Machine-learning estimates, not calculations

We ran ML-HSE06 on cobalt hopping between interstitial positions in 3C-SiC (doubly positive) and found that its migration barrier is 2.59 eV.

We ran ML-predicted HSE06 on Re on Cd's site next to interstitial Li in zinc-blende CdTe [F-43m] and found that its E_bind (energy cost of separating the pair) for Fermi level at the conduction band minimum is 0.13 eV.